Estimates, from a fitted model

Columns: ML-estimated forbidden gap [eV]; ML-estimated hardness [GPa]; ML-estimated enthalpy of formation from the elements [eV per atom]; ML-estimated high-frequency dielectric constant; ML-estimated volume per atom [Å³ per atom]
YbY(AlSe3)2 (space group P63cm), 1.78, 3.1, -1.6, 6.0, 25.6
GaSbS3, 2.13, 1.4, -0.57, 7.1, 24.2
Ca2BTaO6, 4.56, 8, -3.2, 3.7, 11.89
Co2.91Fe0.09Se4, 0.34, 4.2, -0.35, 19, 16.60
BaMo2Se2S11, 1.64, 1.3, -0.63, 6.2, 24.7
Ge0.95Si0.05O2, 4.98, 9, -2.0, 3.0, 12.64
Ga2Cl3, 4.29, 0.61, -1.2, 3.5, 27.6
Cs2Zn0.1Hg5.9S7, 1.62, 0.8, -0.54, 6.0, 27.6
PdS0.75Se1.25, 0.60, 2.5, -0.28, 13, 20.3
Ag5GaSe4, 1.02, 0.9, -0.27, 9, 22.4
Sr0.03Ca0.97MnO3, 1.49, 10, -2.6, 7.4, 10.41
SrTa4Ni6S17, 0.72, 3.9, -0.9, 12, 18.29
RbNaTi0.4Zr0.6O3 (space group C2/c), 4.10, 4.3, -2.8, 3.2, 15.63
ordered SrS0.5Se0.5, 3.95, 2.0, -2.4, 4.5, 28.7
Li0.9Na0.1ErS2, 3.59, 2.7, -2.1, 5.1, 20.4
Zn(RuO2)2, 0.96, 10, -1.3, 7.2, 10.94